ML-r2SCAN meta-GGA gives Sr3In8Al3 (space group Immm) a modulus of rigidity of 21.3 GPa.
ML-r2SCAN meta-GGA predicts that Al3PSe3 (space group Cc, #9) has a ΔEf of -0.91 eV atom⁻¹.
ML-r2SCAN meta-GGA gives IrNb3C4 (space group C2/m) a resistivity ρ at 300 K of 54 μΩ-cm.
ML-r²SCAN+rVV10 with HSE06 band edges gives Pnma Co2Si(100) on Cmc21 Si2N2O(100), fit 2 (remark: this method failed a lab check) an electron barrier height of 4.12 eV.
ML-r2SCAN meta-GGA predicts that a (110)-oriented CuAu2Zn8 surface (space group Immm, #71) has a work function Φ of 4.41 eV.
ML-r²SCAN with HSE06 band edges gives C on N's site in C11H8N2 (space group Cc) (in the growth that favours it most) (remark: further charges may be stable) a formation energy (EF = Eg/2) of 1.10 eV.
ML-r²SCAN+rVV10 with HSE06 band edges predicts that the SrMg2As2 (10-11)/Sb2S3 (100) heterointerface has a hole barrier from SrMg2As2 into Sb2S3 of 1.14 eV.
ML-r²SCAN with HSE06 band edges gives Se_i in calcium selenide (space group Fm-3m, #225) (remark: further charges may be stable) a transition level ε(+/0) measured from the VBM of 0.32 eV.